ML-r2SCAN meta-GGA gives cobalt niobium tin carbide (CoNbSnC) (space group P6$_{3}$mc, no. 186) a cohesive energy E$_{c}$ including the spin-orbit interaction of 5.6 eV per atom.

ML-r2SCAN+rVV10 predicts that S$_{4}$BiSb$_{2}$ (space group R$\bar{3}$m, no. 166) has a cohesive energy E$_{c}$ including the spin-orbit interaction of 3.0 eV per atom.

ML-r2SCAN meta-GGA predicts that Ta6CdGa2 (space group P-62m) has a cohesive energy E$_{c}$ including the spin-orbit interaction of 5.8 eV per atom.

ML-r2SCAN+rVV10 predicts that PbTlI$_{2}$Cl (space group Cmcm, no. 63) has a cohesive energy E$_{c}$ including the spin-orbit interaction of 2.3 eV per atom.

ML-r2SCAN meta-GGA gives Hf$_{2}$Cu$_{4}$Ge$_{2}$Ir$_{5}$ (space group P$\bar{3}$m1, no. 164) a cohesive energy E$_{c}$ including the spin-orbit interaction of 5.6 eV per atom.

ML-r2SCAN meta-GGA predicts that Ca3Zr3Au2O (space group I41md) has a cohesive energy E$_{c}$ including the spin-orbit interaction of 4.7 eV per atom.

ML-r2SCAN meta-GGA predicts that Au$_{9}$Rh$_{3}$Ni$_{12}$Ga$_{5}$Al$_{2}$ (space group Pmmn, no. 59) has a cohesive energy E$_{c}$ including the spin-orbit interaction of 4.2 eV per atom.

ML-r2SCAN meta-GGA gives Pt$_{3}$SnCu$_{2}$La$_{10}$Sr$_{6}$ (space group I$\bar{4}$, no. 82) a cohesive energy E$_{c}$ including the spin-orbit interaction of 3.9 eV per atom.

ML-r2SCAN meta-GGA gives yttrium technetium copper germanide (Y$_{2}$Tc$_{3}$CuGe$_{4}$) (space group P$\bar{4}$m2, no. 115) a cohesive energy E$_{c}$ including the spin-orbit interaction of 5.0 eV per atom.

ML-r2SCAN meta-GGA gives Mn3V8Ir3Pd4 (space group F222) a cohesive energy E$_{c}$ including the spin-orbit interaction of 4.9 eV per atom.

ML-r2SCAN meta-GGA predicts that the Nb-V-Ir compound Nb$_{4}$VIr$_{5}$ (space group P4/mmm, no. 123) has a cohesive energy E$_{c}$ including the spin-orbit interaction of 6.8 eV per atom.

ML-r2SCAN meta-GGA predicts that lithium francium platinum chloride (LiFrPtCl$_{6}$) (space group P$\bar{3}$1c, no. 163) has a cohesive energy E$_{c}$ including the spin-orbit interaction of 3.1 eV per atom.

ML-r2SCAN+rVV10 predicts that barium silver chromium telluride (BaAgCrTe$_{3}$) (space group P2$_{1}$/m, no. 11) has a cohesive energy E$_{c}$ including the spin-orbit interaction of 3.5 eV per atom.

ML-r2SCAN+rVV10 gives La$_{6}$SeAs$_{2}$P$_{3}$ (space group C2/m, no. 12) a cohesive energy E$_{c}$ including the spin-orbit interaction of 5.7 eV per atom.

ML-r2SCAN meta-GGA predicts that the Mg-Au-Al compound MgAuAl$_{2}$ (space group Cmcm, no. 63) has a cohesive energy E$_{c}$ including the spin-orbit interaction of 3.5 eV per atom.

ML-r2SCAN+rVV10 gives Mn$_{2}$Rb$_{2}$SbSe$_{6}$ (space group Cm, no. 8) a cohesive energy E$_{c}$ including the spin-orbit interaction of 3.3 eV per atom.

ML-r2SCAN meta-GGA gives La7YCo3 (space group P3m1) a cohesive energy E$_{c}$ including the spin-orbit interaction of 4.1 eV per atom.

ML-r2SCAN meta-GGA gives the Ta-Rh-Cu compound Ta$_{5}$Rh$_{6}$Cu (space group Immm, no. 71) a cohesive energy E$_{c}$ including the spin-orbit interaction of 6.6 eV per atom.

ML-r2SCAN+rVV10 gives YbSbSe$_{3}$ (space group P$\bar{6}$m2, no. 187) a cohesive energy E$_{c}$ including the spin-orbit interaction of 3.6 eV per atom.

ML-r2SCAN meta-GGA predicts that GePt6Cu5 (space group Cmmm) has a cohesive energy E$_{c}$ including the spin-orbit interaction of 4.7 eV per atom.

ML-r2SCAN+rVV10 gives platinum bismuth telluride (Pt$_{5}$BiTe$_{4}$) (space group C2/m, no. 12) a cohesive energy E$_{c}$ including the spin-orbit interaction of 4.0 eV per atom.

ML-r2SCAN meta-GGA predicts that Bi4Fe6O15 (space group C2/c) has a cohesive energy E$_{c}$ including the spin-orbit interaction of 4.5 eV per atom.

ML-r2SCAN meta-GGA predicts that Ca$_{2}$Si$_{5}$Zn$_{5}$ (space group Pmmm, no. 47) has a cohesive energy E$_{c}$ including the spin-orbit interaction of 3.1 eV per atom.

ML-r2SCAN meta-GGA predicts that Hf4W2C3P3 (space group R3m) has a cohesive energy E$_{c}$ including the spin-orbit interaction of 7.0 eV per atom.

ML-r2SCAN meta-GGA gives Rb$_{2}$BiSeO$_{8}$As (space group Ibca, no. 73) a cohesive energy E$_{c}$ including the spin-orbit interaction of 3.8 eV per atom.

ML-r2SCAN meta-GGA predicts that the Rh-Ni-Pt compound Rh$_{2}$Ni$_{6}$Pt (space group C2/m, no. 12) has a cohesive energy E$_{c}$ including the spin-orbit interaction of 4.8 eV per atom.

ML-r2SCAN meta-GGA predicts that Co6GaAl5 (space group Cmmm) has a cohesive energy E$_{c}$ including the spin-orbit interaction of 4.5 eV per atom.

ML-r2SCAN meta-GGA gives ordered Mg$_{0.25}$Zn$_{0.75}$Ru (space group R$\bar{3}$m, no. 166) a cohesive energy E$_{c}$ including the spin-orbit interaction of 3.8 eV per atom.

ML-r2SCAN+rVV10 gives P2Pt3Se9S (space group P21/c) a cohesive energy E$_{c}$ including the spin-orbit interaction of 3.6 eV per atom.

ML-r2SCAN+rVV10 gives AgGe$_{2}$TeSe$_{2}$ (space group Cmc2$_{1}$, no. 36) a cohesive energy E$_{c}$ including the spin-orbit interaction of 3.2 eV per atom.

ML-r2SCAN meta-GGA gives sodium indium iridium sulfide (Na$_{4}$InIr$_{3}$S$_{8}$) (space group R$\bar{3}$m, no. 166) a cohesive energy E$_{c}$ including the spin-orbit interaction of 4.0 eV per atom.

ML-r2SCAN meta-GGA gives praseodymium tungsten oxide (Pr$_{2}$WO$_{6}$) (space group P321, no. 150) a cohesive energy E$_{c}$ including the spin-orbit interaction of 6.8 eV per atom.